These calculated values have been blurred a little, so none is exact.

For reference, the approximate HSE06 + SOC dopant segregation energy referenced to the bulk for substitutional P on Si site 1 (1 Ti, 1 Ge and 2 Si neighbors) in plane 1 of the amorphous Ti0.50(Si,Ge)0.50/Si0.5Ge0.5 interface (sample 3) is about -1.7 eV.
The vacancy–solute binding energy (positive values indicate attraction) that approximate r²SCAN assigns to Ir-vacancy-assisted migration of Ir-site Mo in Ir is about -0.10 eV.
In the case of In for Ge in plane 3 (site 4, with 1 Ti, 1 Ge and 3 Si as neighbours) at a contact of amorphous Ti0.33(Si,Ge)0.67 on Si0.5Ge0.5, sample 4, the dopant segregation energy referenced to the bulk from approximate r²SCAN (Ansatz, unrelaxed, spin orbit: False) is -0.7 eV.
Question: For an interstitial chlorine atom at the interface of In0.25Ga0.75N grown on (0001)-oriented GaN (2.85×10¹⁴ cm⁻²), what is the partition energy in In0.25Ga0.75N relative to GaN in approximate HSE06? Answer: about -0.86 eV.
Within approximate r²SCAN, the E_rel (lowest found at r = 4.53 Å, q = 0, zero at the nearest pair) for a F–La defect pair (F(O)–La(Hf)) in zircon-type HfSiO4 comes to 0.15 eV.
The entry for Zr-vacancy-assisted migration of Zr-site Sn in ZrO2 (zirconium oxide) (P2_1/c, #14, monoclinic, 4- charge state) records the approximate HSE06 max. E_TS over solute jumps as about 3.2 eV.
With approximate HSE06, the association energy (neutral defects, positive = bound) for a C–Se defect pair (C(P)–Se(P)) in InP (indium phosphide) is 1.9 eV.
Next is a Li–Li defect pair (Li(Al)–Li(Al)) in AlN (aluminum nitride) (remark: Li_Al–Li_Al can rearrange into a lower defect), where approximate HSE06 puts the association energy ((Li(Al)-Li(Al))′′ from Li(Al)′ + Li(Al)′, positive = bound) at about -0.38 eV.
For a Te–Zn defect pair (Te(Si)–Zn(Si)) in Si, approximate HSE06 gives the association energy ((Te(Si)-Zn(Si))^× from Te(Si)^•• + Zn(Si)′′, positive = bound) as 2.43 eV.
Using approximate HSE06 + SOC, we find that the dopant segregation energy referenced to the bulk for the boron impurity occupying silicon site 4 in plane 3, surrounded by 4 Si, at an amorphous Ti0.50Si0.50 contact on silicon (sample 14) is -0.93 eV.
Q: What is the approximate HSE06 association energy (neutral defects, positive = bound) for a Hf–vacancy defect pair (Hf(Ge)–V(Ge)) in α-quartz GeO2 (P3_121, #152) (remark: v_Ge can rearrange into a lower defect)? A: 2.1 eV.
For a Li–Y defect pair (Li(Al)–Y(Al)) in AlN (aluminum nitride), the E_rel (lowest found at r = 4.37 Å, q = -2, zero at the nearest pair) at the approximate r²SCAN level of theory is -0.16 eV.
Note that the approximate r²SCAN metastable trap level E_t − E_v (+/0) for F on O's site next to Y on Al's site in α-Al2O3 (R-3c) is about 6.89 eV.
If you need the per-defect segregation energy for the C-decorated Cu Σ5(310) grain boundary (one C atom in each of interstitial voids 1 and 3), approximate LDA (VASP, on a learned potential's structure) gives about -0.9 eV.
